Compound  Space group  Theory  DOS at the Fermi level [per eV per atom]
Pt<sub>6</sub>Zn<sub>2</sub>B  Fm-3m, no. 225  ML-r²SCAN+rVV10  0.548
SrNi<sub>5</sub>Ge<sub>3</sub>  P-1, no. 2  ML-r²SCAN  0.483
Mg<sub>5</sub>PdIn  P-62m, no. 189  ML-r²SCAN  0.317
Sc<sub>5</sub>Co<sub>2</sub>Ir  I4/mcm, no. 140  ML-r²SCAN  0.74